Surrogate-model predictions

* film of cubic Fe(110) on trigonal Si$_3$N$_4$(10$\bar{1}$0): ML-predicted r²SCAN+rVV10 (remark: this method failed a lab check: work of separation) work per unit area to separate the interface into two free surfaces 2.8 J/m^2
* film of orthorhombic FeB(210) on monoclinic Nb$_2$Se(001): ML-predicted r²SCAN+rVV10 work per unit area to separate the interface into two free surfaces 1.77 J/m^2
* film of trigonal HfTe$_2$(0001) on tetragonal Nb$_5$Si$_3$(110): ML-predicted r²SCAN+rVV10 work per unit area to separate the interface into two free surfaces 1.65 J/m^2
* film of monoclinic In$_2$Ge$_2$O$_7$(010) on rhombohedral RbTbSe$_2$(0001): ML-predicted r²SCAN+rVV10 work per unit area to separate the interface into two free surfaces 0.59 J/m^2